formula, functional, remark, result
NiAl(110)/InSe monolayer contact, ML-r2SCAN+rVV10 with HSE06 band edges, this method failed a lab check, n-type SBH 0.49 eV
junction between BaSn0.25Ti0.75O3 and PbZrO3 on a (001) SrHfO3 substrate, an ML model of a dielectric-dependent hybrid+SOC, this method failed a lab check, valence-band edge of BaSn0.25Ti0.75O3 above that of PbZrO3 -0.77 eV